Surrogate-model predictions

| Crystal | Symmetry | Case | Method | Result |
|---|---|---|---|---|
| monoclinic HfO2 | P21/c | C on O's site next to Na on Hf's site | ML-estimated HSE | binding energy of the complex (energy cost of separating the pair) for neutral defects 7.9 eV |
| rock-salt MgO | Fm-3m, no. 225 | Lu hopping between interstitial positions, 3+ charge state | ML-predicted r²SCAN | migration barrier 3.6 eV |
| corundum Al2O3 | R-3c, no. 167 | Fe hopping between interstitial positions, neutral charge state | ML-estimated r²SCAN | migration barrier 2.2 eV |
| wurtzite GaN | - | defect pair of an interstitial K atom and Fe incorporated on the Ga sublattice | ML-estimated HSE | binding energy of the complex (energy cost of separating the pair) for Fe_{Ga}⁻¹ + K_{i}⁺¹ → (Fe_{Ga}–K_{i})⁰ 0.8 eV |
| 4H-SiC | P6_3mc, no. 186 | defect pair of I incorporated on the C sublattice and Ga incorporated on the C sublattice | estimated HSE | binding energy of the complex (energy cost of separating the pair) for neutral defects 2.22 eV |
| anatase TiO2 | I4_1/amd, no. 141 | F hopping between interstitial positions, 1+ charge state | surrogate r²SCAN | migration barrier 1.63 eV |
| m-ZrO2 | - | defect pair of Cl incorporated on the O sublattice and Ag incorporated on the Zr sublattice | ML-estimated HSE | binding energy of the complex (energy cost of separating the pair) for Ag_{Zr}⁻³ + Cl_{O}⁺¹ → (Ag_{Zr}–Cl_{O})⁻² 1.88 eV |
| rutile GeO2 | P4_2/mnm, no. 136 | As hopping between interstitial positions, 5+ charge state | ML-r²SCAN | migration barrier 1.29 eV |